Machine-learning estimates for possibly hypothetical materials.

crystal & space group & case & method & remark & result \\
\hline
Fe$_{4}$HfP$_{2}$Ti & P$\bar{6}$m2 & - & ML-r2SCAN meta-GGA & - & estimated VBM–CBM gap 0.0 eV \\
amorphous Al43Ti33Si24 oxide & - & - & ML-r2SCAN with HSE06's shift & a learned potential made the glass; this method failed a lab check & estimated band gap energy by the Tauc method 4.4 eV \\
Ac$_{2}$O$_{5}$Si & C2/c & vacancy on the oxygen sublattice ($\mathrm{V_{O}}$) & ML-DD-RSH-CAM & further charges may be stable & transition level ε(0/-1) measured from the VBM 7.0 eV \\
CaS$_{7}$Y$_{4}$ & Cm & - & ML-r2SCAN meta-GGA & - & ε$_{s}$ 23 \\